SrTi0.25Sn0.75O3/Sr0.5Ba0.5ZrO3 heterojunction, (001) orientation, at the in-plane lattice constant of BaTiO3; an ML model of a dielectric-dependent hybrid + SOC (remark: this method failed a lab check); conduction band offset of the second layer with respect to the first layer 0.33 eV
Ba0.5Pb0.5Hf0.25Sn0.75O3/KNb0.25Ta0.75O3 heterojunction, (001) orientation, at the in-plane lattice constant of Sr0.5Pb0.5Zr0.75Ge0.25O3; an ML model of a dielectric-dependent hybrid + SOC (remark: this method failed a lab check); conduction band offset of the second layer with respect to the first layer -1.06 eV